* Bi₃Nb on amorphous SiO₂: ML-r2SCAN (remark: a learned potential made the glass; this method failed a lab check) effective workfunction Φ_eff 4.10 eV
* Pd₃Ta on amorphous Al₂O₃: ML-r2SCAN (remark: a learned potential made the glass; this method failed a lab check) effective workfunction Φ_eff 4.54 eV
* CaIn on amorphous ZrO₂, interfacial oxygen 4.5 nm⁻²: ML-r2SCAN (remark: a learned potential made the glass; this method failed a lab check) effective workfunction Φ_eff 3.66 eV
* VSr on amorphous Al2O3: ML-r2SCAN (remark: a learned potential made the glass; this method failed a lab check) effective workfunction Φ_eff 3.27 eV
* crystalline HfC on amorphous HfSiO₄: ML-r2SCAN (remark: a learned potential made the glass; this method failed a lab check) effective workfunction Φ_eff 4.71 eV
* CaAl on amorphous HfSiO₄: ML-r2SCAN (remark: a learned potential made the glass; this method failed a lab check) effective workfunction Φ_eff 3.66 eV
* crystalline TaVC₂ on amorphous SiO₂: ML-r2SCAN (remark: a learned potential made the glass; this method failed a lab check) effective workfunction Φ_eff 4.17 eV
* BaNb on amorphous SiO2: ML-r2SCAN (remark: a learned potential made the glass; this method failed a lab check) effective workfunction Φ_eff 2.80 eV
* W3Zr on amorphous HfO2: ML-r2SCAN (remark: a learned potential made the glass; this method failed a lab check) effective workfunction Φ_eff 3.65 eV
* Ta3Tl on amorphous SiO2: ML-r2SCAN (remark: a learned potential made the glass; this method failed a lab check) effective workfunction Φ_eff 4.07 eV
* CrIr on amorphous ZrO₂, interfacial oxygen 7 nm⁻²: ML-r2SCAN (remark: a learned potential made the glass; this method failed a lab check) effective workfunction Φ_eff 5.10 eV
* SrV on amorphous HfO₂, interfacial oxygen 2 nm⁻²: ML-r2SCAN (remark: a learned potential made the glass; this method failed a lab check) effective workfunction Φ_eff 3.28 eV
* Al₃Co on amorphous ZrO₂: ML-r2SCAN (remark: a learned potential made the glass; this method failed a lab check) effective workfunction Φ_eff 3.65 eV
* crystalline MoLa on amorphous ZrO2: ML-r2SCAN (remark: a learned potential made the glass; this method failed a lab check) effective workfunction Φ_eff 3.52 eV
* MoW on amorphous Al2O3 with 7 O/nm² between them: ML-r2SCAN (remark: a learned potential made the glass; this method failed a lab check) effective workfunction Φ_eff 4.84 eV
* NbOs on amorphous Al₂O₃: ML-r2SCAN (remark: a learned potential made the glass; this method failed a lab check) effective workfunction Φ_eff 4.02 eV